## Ni-doped Ti at 450 K
ML-r²SCAN results
free energy of segregation to grain boundaries: -0.63 eV

## P213 CoSi(100) on P63/mmc Tc(0001), fit 3
ML-r²SCAN+rVV10 results
remark: this method failed a lab check
work of separation: 4.36 J/m²

## monoclinic Li4C3 (space group #12), (0 0 1)-oriented surface
ML-r²SCAN results
ionization energy: 2.47 eV

## cubic ZrNi4Rh (space group #216)
ML-r²SCAN results
bulk modulus: 214 GPa

## amorphous Si-La-Al-O (cation ratio Si:La:Al = 90:6:4)
ML-r²SCAN results
remark: a learned potential made the glass
formation energy: -2.97 eV/atom

## amorphous SiO2/HfO2 with a mixed-oxide dipole layer (75% Ga, 25% Hg)
ML-r²SCAN results
remark: a learned potential made the glass; this method failed a lab check; the HfO2 is largely crystalline
threshold shift: -0.292 V

## amorphous boron hafnium tantalum yttrium oxide (B0.41Hf0.4Ta0.1Y0.09O1.8)
ML-r²SCAN with HSE06's shift results
remark: a learned potential made the glass; this method failed a lab check
predicted Tauc gap: 5.32 eV

## orthorhombic Na5V3F14 (space group #66)
ML-r²SCAN+U and HSE06 results
electronic permittivity: 2.05